Surrogate-model predictions

{"compound": "Ir (100) on a BaI₂ (101) substrate", "method": "estimated r2SCAN+rVV10", "remark": "this method failed a lab check: work of separation", "work of separation [J/m²]": 1}
{"compound": "Pm-3m NbRh3(110) on Fm-3m KF(100)", "method": "estimated r2SCAN+rVV10", "remark": "this method failed a lab check: work of separation", "work of separation [J/m²]": 0.9}
{"compound": "hexagonal Si₃N₄ (10-10) on a Bi₂Al₄O₉ (010) substrate", "method": "estimated r2SCAN+rVV10", "work of separation [J/m²]": 2.6}
{"compound": "AuZn (100) on a Lu (10-10) substrate", "method": "estimated r2SCAN+rVV10", "work of separation [J/m²]": 3.6}